At the ML-r2SCAN with HSE06 band edges level, Mo5Si3 on GaSb(110) (remark: this method failed a lab check) shows a Schottky barrier height for electrons of 0.3 eV.
At the ML-r2SCAN with HSE06 band edges level, HfNi2Ga on AlGaN2(10-10) (remark: this method failed a lab check) shows a Schottky barrier height for electrons of 1.7 eV.
At the ML-r2SCAN with HSE06 band edges level, Mo3Ga/AlN(000-1) (remark: this method failed a lab check) shows a Schottky barrier height for electrons of 2.6 eV.
At the ML-r2SCAN with HSE06 band edges level, VNi2Ga/AlN(000-1) (remark: this method failed a lab check) shows a Schottky barrier height for electrons of 2.8 eV.